According to ML-DFT (r2SCAN), InSn4Se5 in Immm has a R_min at the reflectivity dip of 56 %.

At the ML-hybrid DFT (HSE06) level, C6H16GaWO in P21 shows an estimated E_g^dir of 3.5 eV.

According to ML-DFT (r2SCAN), Fe₄ReB₁₀Mo₇ in I4/mmm has a molecular-field ordering temperature of 695 K.

According to ML-DFT (r2SCAN), TiAu5 in P6/mmm has an interband contribution to ε_2 at 3 eV of 15.

According to ML-r2SCAN+rVV10, Sr₂Bi₃ in Immm has an interband contribution to ε_2 at 1.25 eV of 10.

According to ML-DFT (r2SCAN), CaLa2Co in R3m has a magnetic polarization J of 0.03 T.

According to ML-DFT (r2SCAN), Na₂CrO₄ in Pbam (T = 300 K) has a median mean free path of heat-carrying phonons of 5 nm.

According to ML-r2SCAN with spin–orbit coupling, Ba₂InGaSe₅ in Cmc2₁ has a valence-band spin splitting Δ_v of 0.4 meV.